Machine-learning estimates, not calculations

crystal, space group, system, method, remark, result
bixbyite In2O3, Ia-3, F on O's site next to S on O's site, ML-HSE06, shallow levels aren't counted, (3+/+) thermodynamic transition level above the valence band edge 1.23 eV
alpha-Al2O3, R-3c, Nb on Al's site next to interstitial Na, ML-predicted HSE06, shallow levels aren't counted, (+/0) thermodynamic transition level above the valence band edge 6.41 eV
CuAu-I ordered InGaAs2, P-4m2, "Be on Ga's site next to Mg on Ga's site, an ordered alloy", ML-predicted HSE06, shallow levels aren't counted, (0/2-) thermodynamic transition level above the valence band edge 0.13 eV
β-silicon nitride, P6₃/m, aluminum–gallium complex (Al_Si–Ga_Si), ML-predicted HSE06, shallow levels aren't counted, (0/-) thermodynamic transition level above the valence band edge 0.65 eV
HfZrO4, Pc, "Mn on Zr's site next to Ta on Zr's site, an ordered alloy", ML-HSE06, shallow levels aren't counted, (2+/+) thermodynamic transition level above the valence band edge 0.93 eV
hexagonal La2O3, P-3m1, Hf on La's site next to Mo on La's site, ML-HSE06, shallow levels aren't counted, (2+/+) thermodynamic transition level above the valence band edge 3.84 eV
zinc-blende AlAs, F-43m, Sr on Al's site next to a vacancy of As, estimated HSE06, shallow levels aren't counted, (0/-) thermodynamic transition level above the valence band edge 1.67 eV
h-boron nitride, -, lutetium–silicon complex (Lu_B–Si_B), surrogate HSE06, shallow levels aren't counted, (2+/+) thermodynamic transition level above the valence band edge 0.15 eV
gallium nitride, -, germanium–niobium complex (Ge_Ga–Nb_Ga), estimated HSE06, shallow levels aren't counted, (3+/2+) thermodynamic transition level above the valence band edge 1.61 eV
monoclinic ZrO2, P21/c, Al on Zr's site next to a vacancy of Zr, ML-estimated HSE06, shallow levels aren't counted, (3-/5-) thermodynamic transition level above the valence band edge 2.31 eV
anatase titanium dioxide, I4₁/amd, hydrogen–manganese complex (Hᵢ–Mnᵢ), ML-HSE06, shallow levels aren't counted, (3+/2+) thermodynamic transition level above the valence band edge 2.63 eV
rhombohedral perovskite lanthanum aluminate, -, carbon–tungsten complex (C_Al–W_La), estimated HSE06, shallow levels aren't counted, (2+/+) thermodynamic transition level above the valence band edge 4.06 eV